amorphous Si63B19Ca18 oxynitride with 39% N by ML-DFT (r2SCAN) (remark: a learned potential made the glass) -> static relative permittivity 7.2
amorphous Se53Sb37Ta7In3 by ML-DFT (r2SCAN) (remark: a learned potential made the glass) -> static relative permittivity 28